Estimated by a model fitted to DFT

Pm-3m ScPt(110) deposited on P4/mbm Nb₃Si₂(100) by surrogate r2SCAN+rVV10 → work of separation 3.01 J/m²
P6/mmm LaGa2(0001) on Pnma Ni3B(010) by surrogate r2SCAN+rVV10 → work of separation 3.82 J/m²
I4₁/amd YSi₂(103) deposited on Pm-3m RuAl(110) by surrogate r2SCAN+rVV10 → work of separation 3.31 J/m²
I222 Ag2BaSnS4(001) on Pm-3m CsAu(110) by surrogate r2SCAN+rVV10 → work of separation 0.45 J/m²
Pm-3m ScAl3(111) on R-3c InF3(11-20) by surrogate r2SCAN+rVV10 (remark: this method failed a lab check: work of separation) → work of separation 1.93 J/m²
P6/mmm SrAg₅(0001) deposited on Fm-3m ThN(111) by surrogate r2SCAN+rVV10 → work of separation 2.41 J/m²
Fe(110) bonded to B-ended ReB₂(0001) by surrogate r2SCAN+rVV10 (remark: this method has passed no lab check, and failed one on pairs that react) → work of separation 4.79 J/m²
I-43d Y₂C₃(110) deposited on Pm-3m Ni₃Ge(110) by surrogate r2SCAN+rVV10 → work of separation 3.55 J/m²
Pnma CoB(001) deposited on P6₃/mmc Ta₂AlC(0001) by surrogate r2SCAN+rVV10 → work of separation 6.57 J/m²
I4/mmm Mn₂Au(110) deposited on Fm-3m Ag(110) by surrogate r2SCAN+rVV10 → work of separation 1.97 J/m²
Fddd Ag₂SO₄(011) deposited on Pbam Bi₂Al₄O₉(100) by surrogate r2SCAN+rVV10 → work of separation 0.96 J/m²
Fm-3m Rh(110) on P-421c Pd4Se(100) by surrogate r2SCAN+rVV10 → work of separation 3.85 J/m²